Properties predicted by machine learning for known or invented materials (not first-principles results):

Q: What does ML-r2SCAN meta-GGA give for Sc14Ga8Fe14Te2Au (P-3m1, No. 164)?
A: The longitudinal speed of sound is 5.0 km s⁻¹.

Task: estimate the ML-r2SCAN meta-GGA result for Zr4ScAu (P4/mmm).
Answer: longitudinal speed of sound 4.4 km s⁻¹

Task: estimate the ML-r2SCAN meta-GGA result for K3Ga11 (Immm).
Answer: longitudinal speed of sound 3.8 km s⁻¹

Task: estimate the ML-r2SCAN meta-GGA result for La2Mg3Sc2 (C2/m).
Answer: longitudinal speed of sound 4.2 km s⁻¹

Q: What does ML-r2SCAN meta-GGA give for Zr6CoS2 (P-62m, No. 189)?
A: The longitudinal speed of sound is 5.9 km s⁻¹.

Task: estimate the ML-r2SCAN+rVV10 result for Sm4As2PS (P2/m).
Answer: longitudinal speed of sound 5.0 km s⁻¹

Task: estimate the ML-r2SCAN meta-GGA result for Ca2RhGa (P21/m, No. 11).
Answer: longitudinal speed of sound 4.1 km s⁻¹

Task: estimate the ML-r2SCAN meta-GGA result for LaAgSn (Imm2).
Answer: longitudinal speed of sound 3.9 km s⁻¹

Q: What does ML-r2SCAN meta-GGA give for HfGaCu7Ru5 (Cm, No. 8)?
A: The longitudinal speed of sound is 5.2 km s⁻¹.

Q: What does ML-r2SCAN+rVV10 give for Ba2NbSe2O2 (Amm2)?
A: The longitudinal speed of sound is 4.2 km s⁻¹.

Task: estimate the ML-r2SCAN meta-GGA result for CaIr2Si (Pnma, No. 62).
Answer: longitudinal speed of sound 4.7 km s⁻¹

Q: What does ML-r2SCAN meta-GGA give for Er5NiSi3 (P63/mcm, No. 193)?
A: The longitudinal speed of sound is 4.2 km s⁻¹.

Q: What does ML-r2SCAN+U give for CaCu3Co4O12 (Im-3, No. 204)?
A: The longitudinal speed of sound is 8.1 km s⁻¹.

Q: What does ML-r2SCAN+rVV10 give for Rb2(SeH)I (P21/m, No. 11)?
A: The longitudinal speed of sound is 2.4 km s⁻¹.

Q: What does ML-r2SCAN meta-GGA give for Th7Zr2GaGeTe14 (Pmn21)?
A: The longitudinal speed of sound is 3.6 km s⁻¹.

Task: estimate the ML-r2SCAN meta-GGA result for AgH2PO4 (Fdd2, No. 43).
Answer: longitudinal speed of sound 4.4 km s⁻¹

Task: estimate the ML-r2SCAN meta-GGA result for Cr3Co5 (Cmmm).
Answer: longitudinal speed of sound 6.0 km s⁻¹

Task: estimate the ML-r2SCAN meta-GGA result for Sc2VO4(AsO4) (I-4m2, No. 119).
Answer: longitudinal speed of sound 7.7 km s⁻¹

Q: What does ML-r2SCAN+rVV10 give for BiSb3S6 (P21/m, No. 11)?
A: The longitudinal speed of sound is 3.2 km s⁻¹.

Q: What does ML-r2SCAN meta-GGA give for V9Ni3C8Se2 (P4/mnc, No. 128)?
A: The longitudinal speed of sound is 6.6 km s⁻¹.

Q: What does ML-r2SCAN meta-GGA give for Ag2Ga4Ge (I4/mmm, No. 139)?
A: The longitudinal speed of sound is 3.7 km s⁻¹.

Q: What does ML-r2SCAN meta-GGA give for scandium tungstate (Pbcn, No. 60)?
A: The longitudinal speed of sound is 4.0 km s⁻¹.

Task: estimate the ML-r2SCAN meta-GGA result for TiMoPd6 (P-6m2, No. 187).
Answer: longitudinal speed of sound 5.4 km s⁻¹

Task: estimate the ML-r2SCAN meta-GGA result for ThB2C (Pmma, No. 51).
Answer: longitudinal speed of sound 6.3 km s⁻¹